These calculated values have been blurred a little, so none is exact.

The approximate r²SCAN+rVV10 with HSE06 band edges number for the hole barrier from the lower sheet into the upper of WSeTe/PtTeSe bilayer (remark: unreliable, as it has next to no gap; this method failed a lab check: barrier for holes) is -0.68 eV.
Result for WTe2/MoTeS bilayer (remark: unreliable, as it has next to no gap; this method failed a lab check: barrier for holes), approximate r²SCAN+rVV10 with HSE06 band edges level, hole barrier from the lower sheet into the upper: about -1.33 eV.
Evaluating the hole barrier from the lower sheet into the upper for LaOI/GaSe bilayer (remark: this method failed a lab check: barrier for holes) with approximate r²SCAN+rVV10 with HSE06 band edges gives about 0.78 eV.
We consider HfSe3/BiOBr bilayer (remark: this method failed a lab check: barrier for holes), for which the approximate r²SCAN+rVV10 with HSE06 band edges hole barrier from the lower sheet into the upper is about -2.16 eV.
We consider PbI2/arsenene bilayer (remark: this method failed a lab check: barrier for holes), for which the approximate r²SCAN+rVV10 with HSE06 band edges hole barrier from the lower sheet into the upper is 1.59 eV.
Within approximate r²SCAN+rVV10 with HSE06 band edges, the hole barrier from the lower sheet into the upper for Mo0.75W0.25Se2/MoTeSe bilayer (remark: this method failed a lab check: barrier for holes) comes to about -0.6 eV.
